Approximate values from a learned model for materials that may not exist (not simulated directly):

crystal & symmetry & method & transport spin polarization P_t [%] \\
\hline
tetragonal ScIr12 & I4/mmm & ML-DFT-r2SCAN & 2 \\